ML-r2SCAN+rVV10 predicts that Ni(001)/Zr-terminated ZrB2(0001) (remark: this method failed a lab check) has a work of separation of 5.2 J/m².

ML-r2SCAN+rVV10 gives a V2AlC(0001) (P6_3/mmc)/Pd2Ge(11-21) (P-62m) stack (remark: this method failed a lab check) a work of separation of 4.3 J/m².

ML-r2SCAN+rVV10 gives amorphous (Al2O3)0.75(Y2O3)0.102(HfO2)0.148 (remark: a learned potential made the glass) a Young's modulus of 149 GPa.

ML-DFT-r2SCAN gives Ba6Mg2MnThMo2O18 (Immm) a shear modulus of 80 GPa.